- a-W84La16: ML-r2SCAN (remark: a learned potential made the glass) formation energy E_f 0.5 eV per atom
- melt-quenched amorphous La2O3-Y2O3 (29 mol% Y2O3, balance La2O3): ML-r²SCAN+rVV10 (remark: a learned potential made the glass) formation energy E_f -3.7 eV per atom
- a-Ti55Fe24C21: ML-r2SCAN (remark: a learned potential made the glass) formation energy E_f -0.2 eV per atom
- melt-quenched amorphous SnO2-Al2O3-In2O3 (molar ratio 82.4:14.7:2.9): ML-r²SCAN+rVV10 (remark: a learned potential made the glass) formation energy E_f -2.1 eV per atom
- melt-quenched amorphous Ga2O3-SiO2-HfO2 (molar ratio 57.5:34.6:7.9): ML-r²SCAN+rVV10 (remark: a learned potential made the glass) formation energy E_f -2.3 eV per atom
- amorphous Ir78Al14Mg8: ML-r2SCAN (remark: a learned potential made the glass) formation energy E_f -0.2 eV per atom
- melt-quenched amorphous B2O3-SiO2-Al2O3 (molar ratio 33.3:61.1:5.6): ML-r²SCAN+rVV10 (remark: a learned potential made the glass) formation energy E_f -2.8 eV per atom
- melt-quenched amorphous ZrO2-SnO2 (44 mol% SnO2, balance ZrO2): ML-r²SCAN+rVV10 (remark: a learned potential made the glass) formation energy E_f -2.8 eV per atom